Output of a DFT surrogate for possibly hypothetical materials:

ML-r²SCAN run on YScRhIr intermetallic [F-43m] finished: N(EF) = 0.32 per eV per atom